# Estimates from a network trained on simulations for possibly hypothetical materials

Crystal	Space group	System	Theory	Remark	(+/0) thermodynamic transition level above the valence band edge [eV]
SbSiTe3	R-3	N on Te's site	ML-hybrid DFT (HSE06)	further charges may be stable	0.01
tetragonal O2Sb2Se	I4/mmm	missing O atom (V(O))	ML-hybrid DFT (HSE06)	further charges may be stable	0.52
monoclinic FO3SrV	P2_1/m	Si atom occupying a vanadium lattice site (Si(V))	ML-hybrid DFT (HSE06)	further charges may be stable	1.56
ZrO2	P21/c	F on O's site	ML-DFT (r2SCAN)	further charges may be stable	4.87
rhombohedral DyKS2	R-3m	Zr atom occupying a Dy lattice site (Zr(Dy))	ML-DD-RSH-CAM	further charges may be stable; 4f levels left out	3.14
trigonal As2Te3 (arsenic(III) telluride)	P-3m1	native Te interstitial (Te(i))	ML-hybrid DFT (HSE06)	further charges may be stable	0.47
hexagonal ZnO (zinc(II) oxide)	P6_3mc	interstitial H (H(i))	ML-r2SCAN with HSE06 band edges	further charges may be stable	2.47
orthorhombic BBa3O12PRh6	Cmcm	missing O atom (V(O))	ML-r2SCAN with HSE06 band edges	further charges may be stable	0.77
trigonal BaO2Se2SrZn2	P3m1	Br atom occupying an O lattice site (Br(O))	ML-r2SCAN with HSE06 band edges	further charges may be stable	3.12
Ba2CaC6O6N6	P21/c	La on Ca's site	ML-r2SCAN with HSE06 band edges	further charges may be stable	4.51
cubic Mg6O8Ti	Fm-3m	Cl atom occupying an O lattice site (Cl(O))	ML-r2SCAN with HSE06 band edges	further charges may be stable	4.43
PbO	Pbcm	Tm on Pb's site	ML-hybrid DFT (HSE06)	further charges may be stable; 4f levels left out	3.00
rhombohedral In2O3 (indium sesquioxide)	R-3c	vanadium atom occupying an In lattice site	ML-hybrid DFT (HSE06)	further charges may be stable	2.23
tetragonal O4Sn2Ti	P4_2/mbc	Hf atom occupying a Ti lattice site (Hf(Ti))	ML-hybrid DFT (HSE06)	further charges may be stable	0.01
triclinic Ba2O9P2Te	P-1	Cl atom occupying an O lattice site (Cl(O))	ML-hybrid DFT (HSE06)	further charges may be stable	3.34
tetragonal BaS3 (barium trisulfide)	P-42_1m	F atom occupying a S lattice site (F(S))	ML-hybrid DFT (HSE06)	further charges may be stable	0.37
LiYTi2Si2O10	P-1	Y on Si's site	ML-r2SCAN with HSE06 band edges	further charges may be stable	0.93
MgZr2O5	Cmcm	O vacancy	ML-r2SCAN with HSE06 band edges	further charges may be stable	4.44
CaS	Fm-3m	Tm on Ca's site	ML-r2SCAN with HSE06 band edges	further charges may be stable; 4f levels left out	3.40
orthorhombic SrSnO3 (strontium stannate)	Pnma	interstitial H (H(i))	ML-hybrid DFT (HSE06)	further charges may be stable	3.56
tetragonal BeMgP4Sn2	I-4	Sb atom occupying a Sn lattice site (Sb(Sn))	ML-r2SCAN with HSE06 band edges	further charges may be stable	1.47
hexagonal AgAsBa	P6_3/mmc	native Ag interstitial (Ag(i))	ML-DD-RSH-CAM	further charges may be stable	0.48
cubic Be3MgTe4	P-43m	Te antisite on the Mg site (Te(Mg))	ML-hybrid DFT (HSE06)	further charges may be stable	0.80
cubic perovskite strontium metasilicate	-	N atom occupying an O lattice site (N(O))	ML-r2SCAN with HSE06 band edges	further charges may be stable	1.25
tetragonal CaGa2O4 (calcium gallate)	P4_122	La atom occupying a Ca lattice site (La(Ca))	ML-r2SCAN with HSE06 band edges	further charges may be stable	4.44
orthorhombic BC2N	Pmm2	B antisite on the C site (B(C))	ML-DD-RSH-CAM	further charges may be stable	0.01
rhombohedral ZnGeO3 (zinc metagermanate)	R-3	F atom occupying an O lattice site (F(O))	ML-hybrid DFT (HSE06)	further charges may be stable	4.45
monoclinic InSe (indium monoselenide)	C2/m	Br atom occupying a Se lattice site (Br(Se))	ML-r2SCAN+rVV10 with HSE06 band edges	further charges may be stable	1.58
orthorhombic Be3S5Si	C222_1	I atom occupying a S lattice site (I(S))	ML-r2SCAN+rVV10 with HSE06 band edges	further charges may be stable	2.95
CuGa3As2Te2	P1	Ga on Cu's site	ML-hybrid DFT (HSE06)	further charges may be stable	0.98
orthorhombic GeO3Rb2	Cmc2_1	native O interstitial (O(i))	ML-r2SCAN with HSE06 band edges	further charges may be stable	0.84
hexagonal AsCa	P-62m	Se atom occupying an As lattice site (Se(As))	ML-hybrid DFT (HSE06)	further charges may be stable	0.10